Output of a DFT surrogate for materials that may not exist (not simulated directly)

Q: What does ML-HSE06 give for ZnMn(CO3)2 in R-3?
A: The estimated smallest direct band-gap energy E_g,dir is 5.42 eV.

Task: estimate the ML-r²SCAN+rVV10 result for PtCa2Cl6 in No. 14.
Answer: estimated smallest direct band-gap energy E_g,dir 2.32 eV

Task: estimate the ML-r2SCAN result for Nb2NdFrO7 in No. 123 (remark: 4f levels left out).
Answer: estimated smallest direct band-gap energy E_g,dir 2.38 eV

Task: estimate the ML-r2SCAN result for Mn2CaS3 in No. 139.
Answer: estimated smallest direct band-gap energy E_g,dir 1.93 eV

Q: What does ML-r2SCAN give for AuCuMg3F11 in No. 1?
A: The estimated smallest direct band-gap energy E_g,dir is 1.26 eV.

Q: What does ML-HSE06 give for RbGaSO3Cl3F in P1?
A: The estimated smallest direct band-gap energy E_g,dir is 6.20 eV.

Task: estimate the ML-HSE06 result for Ni2Ga3NaO9 in No. 194.
Answer: estimated smallest direct band-gap energy E_g,dir 2.98 eV

Q: What does ML-r2SCAN give for CsAg5HgGeSe6 in I-42m?
A: The estimated smallest direct band-gap energy E_g,dir is 0.51 eV.

Task: estimate the ML-HSE06 result for Ba2SmNbTeO8 in P1 (remark: 4f levels left out).
Answer: estimated smallest direct band-gap energy E_g,dir 3.90 eV

Task: estimate the ML-r2SCAN result for PbCaK2O4 in No. 10.
Answer: estimated smallest direct band-gap energy E_g,dir 1.85 eV

Task: estimate the ML-HSE06 result for ThRb2Br2Cl4 in No. 139.
Answer: estimated smallest direct band-gap energy E_g,dir 5.96 eV

Q: What does ML-r²SCANh give for Cu8Ga3AlSc4S16 in No. 82?
A: The estimated smallest direct band-gap energy E_g,dir is 2.47 eV.

Task: estimate the ML-r²SCAN+rVV10 result for C13H9CsN4O3 in Cc.
Answer: estimated smallest direct band-gap energy E_g,dir 2.81 eV

Q: What does ML-r2SCAN give for AuNb3P6O24 in No. 7?
A: The estimated smallest direct band-gap energy E_g,dir is 2.01 eV.

Q: What does ML-r²SCAN+rVV10 give for CoSb2N4H8S4 in No. 15?
A: The estimated smallest direct band-gap energy E_g,dir is 1.40 eV.

Task: estimate the ML-HSE06 result for Mo4Te7 in No. 6.
Answer: estimated smallest direct band-gap energy E_g,dir 0.71 eV

Q: What does ML-HSE06 give for VTiSbAsO8 in No. 53?
A: The estimated smallest direct band-gap energy E_g,dir is 2.84 eV.

Task: estimate the ML-r²SCAN+rVV10 result for Na3NdAs2S8 in C2/c (remark: 4f levels left out).
Answer: estimated smallest direct band-gap energy E_g,dir 2.08 eV

Q: What does ML-HSE06 give for MoBe3N4 in No. 26?
A: The estimated smallest direct band-gap energy E_g,dir is 3.75 eV.

Task: estimate the ML-HSE06 result for TaCrNa4O6 in No. 5.
Answer: estimated smallest direct band-gap energy E_g,dir 4.99 eV

Task: estimate the ML-HSE06 result for Al2In4S9 in No. 36.
Answer: estimated smallest direct band-gap energy E_g,dir 2.65 eV

Task: estimate the ML-HSE06 result for Ba2CoO4 in P21/c.
Answer: estimated smallest direct band-gap energy E_g,dir 3.14 eV

Task: estimate the ML-HSE06 result for SrMnF4 in I4/mcm.
Answer: estimated smallest direct band-gap energy E_g,dir 5.33 eV

Task: estimate the ML-HSE06 result for SrZrSe3 (strontium zirconium selenide) in No. 127.
Answer: estimated smallest direct band-gap energy E_g,dir 0.66 eV

Q: What does ML-r²SCAN+rVV10 give for Ga4Bi8Te21Pb3 in No. 81?
A: The estimated smallest direct band-gap energy E_g,dir is 0.97 eV.

Task: estimate the ML-HSE06 result for Al2Si2Te7 in No. 12.
Answer: estimated smallest direct band-gap energy E_g,dir 1.52 eV

Q: What does ML-r2SCAN give for AgAu3Sc2Ga2O8 in C2/m?
A: The estimated smallest direct band-gap energy E_g,dir is 1.46 eV.

Task: estimate the ML-HSE06 result for Cd3Mg5Po4Se3S in No. 14.
Answer: estimated smallest direct band-gap energy E_g,dir 1.64 eV

Q: What does ML-r2SCAN give for CsAtF2 in No. 166?
A: The estimated smallest direct band-gap energy E_g,dir is 2.49 eV.

Task: estimate the ML-HSE06 result for InTlLi2Br6 in No. 14.
Answer: estimated smallest direct band-gap energy E_g,dir 3.60 eV

Q: What does ML-HSE06 give for SrLi2O2 in No. 15?
A: The estimated smallest direct band-gap energy E_g,dir is 5.32 eV.

Q: What does ML-HSE06 give for AlSr2CaTe6 in No. 14?
A: The estimated smallest direct band-gap energy E_g,dir is 0.88 eV.